ML estimates for possibly hypothetical materials (not simulated directly)

We ran ML-r2SCAN on the (110) surface of andalusite (Al2SiO5) and found that its ionization energy is 7.97 eV.
When amorphous Si39Ta33Mg28 oxynitride with 40% N is calculated with ML-r2SCAN (remark: a learned potential made the glass), the estimated gap with tail states is 2.66 eV.
We ran ML-r2SCAN on NbO on c-BN(110) and found that its interface energy is 0.96 J/m².
We ran ML-r2SCAN+rVV10 with HSE06 band edges on a WN (0001) [P-6m2]/LaAlO3 (10-14) [R-3c] Schottky contact (remark: this method failed a lab check) and found that its electron barrier is 1.31 eV.
We ran ML-r2SCAN+rVV10 with HSE06 band edges on a PdCoO2 (01-12) [R-3m]/BaTiF6 (11-20) [R-3m] Schottky contact (remark: this method failed a lab check) and found that its electron barrier is 0.82 eV.
When CeNiF6 in Fm-3m (at 300 K) is calculated with ML-r2SCAN+U, the isotopically pure lattice thermal conductivity is 3.9 W/(m K).
We ran ML-HSE06+SOC on Ge/Mg0.9375Cd0.0625S, pseudomorphic on Si0.375Ge0.625(001) (remark: this method failed a lab check) and found that its hole barrier from the first layer into the second is 2.54 eV.
When P6/mmm TaB2(10-12) on F-43m BeS(110) is calculated with ML-r2SCAN+rVV10 with HSE06 band edges (remark: this method failed a lab check), the electron barrier is 1.54 eV.